| Crystal | Space group | Theory | Magnetization [T] |
|---|---|---|---|
| CeNiF₆ | No. 225 | ML-r2SCAN+U | 0.01 |